# Learned estimates of DFT results

When SiP2 [Pbam] is calculated with ML-r2SCAN, the r2SCAN high-frequency relative permittivity is 8.4.

When Sr15Ti13Pb2O50 [P-3c1] is calculated with ML-HSE06, the ion-clamped dielectric constant is 4.88.

When ZnGa2GeP4 [I-42m] is calculated with ML-DD-r2SCANH with spin-orbit coupling, the estimated band gap is 2.04 eV.

We ran ML-r2SCAN on the Al_La–La_Al double antisite in La5Al4 [P6_3/mcm] (charge: 0) and found that its formation energy of a close antisite pair is 1.25 eV.

When the orthorhombic Sb2Se3(100)/cuprite Cu2O(111) heterointerface is calculated with ML-r2SCAN+rVV10 with HSE06 band edges, the valence band offset ΔEv (positive if lower in the substrate) is -0.38 eV.

When a β-Ta2N(0001) contact on orthorhombic BaNb2O6(021) is calculated with ML-r2SCAN+rVV10 with HSE06 band edges (remark: this method failed a lab check), the n-SBH is 0.34 eV.

When the orthorhombic BaCO3(001)/cubic MgSe(100) heterointerface is calculated with ML-r2SCAN+rVV10 with HSE06 band edges, the valence band offset ΔEv (positive if lower in the substrate) is -2.63 eV.

We ran ML-r2SCAN+U on Mo3(P2O7)2 [P1] and found that its effective hole mass is 17.5 m_e.

We ran ML-r2SCAN on Ti3Cu2Al [Fd-3m] and found that its Drude plasma frequency is 1.66 eV.

We ran ML-r2SCAN on CaMg6Zn2 [P-31m] and found that its G is 19.3 GPa.

When melt-quenched amorphous Si0.47Ta0.36Al0.17O1.77N0.22 is calculated with ML-r2SCAN (remark: a learned potential made the glass), the formation energy is -2.71 eV per atom.

When beta-cadmium uranate is calculated with ML-r2SCAN, the ε(0) is 14.6.